# Approximate values from a learned model for known or invented materials (not calculations)

Crystal, Method, Remark, Result
interface of Ga0.8125Al0.1875Sb with In0.1875Ga0.8125P0.25Sb0.75 on Zn0.375Cd0.625Se(001), ML-HSE06 + SOC, this method failed a lab check, electron barrier from Al0.1875Ga0.8125Sb into In0.1875Ga0.8125P0.25Sb0.75 -0.32 eV
interface of Ga0.9375Al0.0625N with ZnO on AlN(0001), ML-HSE06 + SOC, this method failed a lab check, electron barrier from Al0.0625Ga0.9375N into ZnO -0.52 eV
Ge/Si0.0625Ge0.9375 on Si0.75Ge0.25(001), ML-HSE06 + SOC, this method failed a lab check, electron barrier from Ge into Si0.0625Ge0.9375 -0.03 eV
interface of Zn0.6875Mg0.3125S0.1875Se0.8125 with In0.3125Al0.5625Ga0.125Sb on In0.75Al0.25As(001), ML-HSE06 + SOC, this method failed a lab check, electron barrier from Zn0.6875Mg0.3125S0.1875Se0.8125 into In0.3125Al0.5625Ga0.125Sb 0.47 eV